Surrogate-model predictions

crystal & theory & remark & interface separation energy [J m⁻²] \\
\hline
film of Pd(111) on InP(111)B & ML-r²SCAN+rVV10 & this method failed a lab check: work of separation & 3 \\
film of Ta$_{2}$O$_{5}$(100) on Rb$_{2}$Se(111) & ML-r²SCAN+rVV10 & - & 0.3 \\
P63/mmc Ru(10-11) on P21/m Ir4Si5(001) & ML-r²SCAN+rVV10 & - & 4.2 \\
film of Fe(110) on SiGe(110) & ML-r²SCAN+rVV10 & this method failed a lab check: work of separation & 3.1 \\